Estimates, from a fitted model

Table. ML-estimated formation enthalpy [eV atom⁻¹].
TlIF2 is -1.39
Hf0.5Zr0.5N0.8 (Fm-3m, #225) is -1.78
SrReH9 (P63/mmc, #194) is -0.22
Co2AsSnNO5 is -1.23
FeAg4SnS5 is -0.34
MnRuO3 is -1.53
NaTbH4 (Pnma, #62) is -0.52
PrPd3Cl9 is -1.26
ScPb is -0.55
DyO2 is -3.36
Ga3Mn is -0.17
GdRhO3 is -2.45
AuSb (P63/mmc, #194) is -0.06
CuSb is -0.03
Ta2Mg3O8 is -3.13
Al5Pd (P4/mmm, #123) is -0.36
Cu6Ge3TeSe12 is -0.28
LiPrF4 (P-6) is -4.04
Bi3Pd5 is -0.30
Ga7S10 is -1.07
RbGa2F7 is -3.01
NiH6SO7 (Cc, #9) is -1.24
CeW2 is 0.04
B0.15Ga0.85N is -0.74